Surrogate-model predictions for known or invented materials:

When orthorhombic Ga2CuDy2O7 [Pnnm, No. 58] is calculated with ML-DFT (r2SCAN) (remark: without LO-TO splitting), the highest-frequency Γ mode without LO–TO splitting is 736 1/cm.
We ran ML-r2SCAN+rVV10 on monoclinic ZrCrCuS4 [P2/m, No. 10] (remark: without LO-TO splitting) and found that its highest-frequency Γ mode without LO–TO splitting is 372 1/cm.
When trigonal Al6Gd5LaO18 [P321, No. 150] is calculated with ML-DFT (r2SCAN) (remark: without LO-TO splitting), the highest-frequency Γ mode without LO–TO splitting is 778 1/cm.
When trigonal Ga2Ra2Se5 [P31m, No. 157] is calculated with ML-r2SCAN+rVV10 (remark: without LO-TO splitting), the highest-frequency Γ mode without LO–TO splitting is 296 1/cm.
When cubic Cr4AlMnSe8 [F-43m, No. 216] is calculated with ML-DFT (r2SCAN) (remark: without LO-TO splitting), the highest-frequency Γ mode without LO–TO splitting is 313 1/cm.
When monoclinic TbP5O14 [C2/c, No. 15] is calculated with ML-DFT (r2SCAN) (remark: without LO-TO splitting), the highest-frequency Γ mode without LO–TO splitting is 1405 1/cm.
When orthorhombic Rh5Ni [Cmmm, No. 65] is calculated with ML-DFT (r2SCAN) (remark: without LO-TO splitting), the highest-frequency Γ mode without LO–TO splitting is 242 1/cm.
When YGa2BO6 [C2/c] is calculated with ML-r2SCAN+U (remark: without LO-TO splitting), the highest-frequency Γ mode without LO–TO splitting is 1033 1/cm.